Estimates for ideal, clean interfaces

| Crystal | Functional | Remark | Work of interfacial separation [J m-2] |
|---|---|---|---|
| body-centered cubic Ta(110) grown on tetragonal Y2BiO2(103) | ML-estimated r²SCAN+rVV10 | - | 2.29 |
| I-42d AgGaS2(101) on P4/nmm BiOI(001) | ML-estimated r²SCAN+rVV10 | - | 0.25 |
| hexagonal LiPd(10-11) grown on tetragonal SnO2(101) | ML-estimated r²SCAN+rVV10 | this method failed a lab check: work of separation | 2.56 |
| fcc Cu(111) grown on tetragonal Ba2ZnN2(110) | ML-estimated r²SCAN+rVV10 | this method failed a lab check: work of separation | 1.34 |